Crystal & Method & Remark & Predicted optical gap E$_{opt}$ from Tauc extrapolation [eV] \\
\hline
glassy (Ta$_2$O$_5$)$_{0.562}$(ZnO)$_{0.438}$ & ML-r2SCAN with HSE06's shift & a learned potential made the glass; this method failed a lab check & 4.71 \\
glassy Al$_{0.78}$Si$_{0.22}$O$_{0.94}$N$_{0.44}$ & ML-r2SCAN with HSE06's shift & a learned potential made the glass; this method failed a lab check & 4.93 \\
glassy Si$_{0.72}$Ba$_{0.2}$La$_{0.08}$O$_{1.63}$N$_{0.09}$ & ML-r2SCAN with HSE06's shift & a learned potential made the glass; this method failed a lab check & 6.00 \\
glassy Ta$_2$O$_5$–Lu$_2$O$_3$ (97 mol% Ta$_2$O$_5$, 3 mol% Lu$_2$O$_3$) & ML-r2SCAN with HSE06's shift & a learned potential made the glass; this method failed a lab check & 4.67 \\
glassy Ge$_{26}$As$_{20}$Te$_{36}$Se$_{18}$ (at.%) & ML-r2SCAN with HSE06's shift & a learned potential made the glass; this method failed a lab check & 0.78 \\
amorphous 70.7SnO2·17.1Al2O3·4.9Ga2O3·7.3ZrO2 & ML-r2SCAN with HSE06's shift & a learned potential made the glass; this method failed a lab check & 2.98 \\
amorphous Si14Nb15Te58Se13 & ML-r2SCAN with HSE06's shift & a learned potential made the glass; this method failed a lab check & 0.98 \\
glassy Ge$_{13}$Sb$_{34}$Te$_{32}$S$_{21}$ (at.%) & ML-r2SCAN with HSE06's shift & a learned potential made the glass; this method failed a lab check & 0.70 \\